## monoclinic UTl2Te3 (#12)
ML-DFT (r2SCAN) results
formation energy: -0.7 eV per atom

## melt-quenched amorphous SiO2-Ta2O5-TiO2 (molar ratio 63.1:19:17.9)
ML-DFT (r2SCAN) results
remark: a learned potential made the glass
static dielectric constant: 9

## tetragonal Nb2Sr4O9 (#114)
ML-hybrid DFT (HSE06) results
remark: without LO-TO splitting
highest zone-center phonon frequency: 837 cm⁻¹

## amorphous As37Ge10Se31Te22
ML-hybrid DFT (HSE06) results
remark: a learned potential made the glass
predicted gap without tail states: 1.8 eV

## monoclinic Ga10MgCa4C10 (#12)
ML-DFT (r2SCAN) results
formation energy: -0.1 eV per atom

## orthorhombic NbAlBa4O8 (#65)
ML-DFT (r2SCAN) results
bulk modulus: 110 GPa

## melt-quenched amorphous SiO2-Al2O3-Y2O3 (molar ratio 60.1:22.4:17.5)
ML-r2SCAN+rVV10 results
remark: a learned potential made the glass
density: 3.3 g/cm³

## Ir with I in solid solution (900 K)
ML-DFT (r2SCAN) results
free energy of segregation to grain boundaries: -1.7 eV

## NaTa0.25Nb0.75O3/SrTiO3 on Sr0.5Pb0.5TiO3(001)
an ML model of a dielectric-dependent hybrid with spin–orbit coupling results
remark: this method failed a lab check
hole barrier from the first layer into the second: -0.3 eV

## tetragonal BeAg2SiSe4 (#82), point defect V_Ag
ML-hybrid DFT (HSE06) results
remark: further charges may be stable
transition level above valence band (0/-1): 0.1 eV

## orthorhombic In4N (#64)
ML-DFT (r2SCAN) results
bulk modulus: 52 GPa

## rhombohedral GdFrTe2 (#166)
ML-hybrid DFT (HSE06) results
predicted band gap: 1.9 eV

## amorphous SiO2/HfO2 with a mixed-oxide dipole layer (50% Mg, 50% Lu)
ML-DFT (r2SCAN) results
remark: a learned potential made the glass; this method failed a lab check; the HfO2 is largely crystalline
threshold shift: -0.28 V

## Na0.5K0.5TaO3/Ba0.5Sr0.5Zr0.75Sn0.25O3 on a (001) Ba0.5Pb0.5TiO3 substrate
an ML model of a dielectric-dependent hybrid with spin–orbit coupling results
remark: this method failed a lab check
hole barrier from the first layer into the second: 0.3 eV

## Rh, dilute Cu impurity
ML-DFT (r2SCAN) results
heat of solution from its element: 0.3 eV

## trigonal ZnCdBa2O2S2 (#156), temperature: 300 K
ML-DFT (r2SCAN) results
isotopically pure lattice thermal conductivity: 3.0 W/(m K)